Estimates for ideal, clean interfaces

formula  functional  ideal work of separation (W_sep) [J/m2]
hexagonal VB₂(10-12)/hexagonal Ti(0001)  surrogate r²SCAN+rVV10  5.5